Estimates, from a fitted model

Columns: ML-estimated bulk modulus K [GPa]; ML-estimated formation enthalpy [eV/at.]
TePbO4 78, -1.23
ScZrSbS6 38.6, -1.31
Pd2Y 127, -0.85
Zr3Ru6O17 235, -1.95
Eu0.7Sr0.3Pd3B0.48 130, -0.66
Fe4B6O15 176, -2.27
Pt2Zr4As 159, -1.08
CoCl2O6 23.1, -0.32
gadolinium disulfide (GdS2) 86, -1.96
Er10Si8W5C3 134, -0.66
ZnNdO3 155, -2.75
PdSnO3 149, -1.41
sodium thiocarbonate (Na2CS3) 19.4, -0.72
TeS3 14.3, 0.00
Y2O2.8S0.2 142, -3.92
BCN2 59, -0.37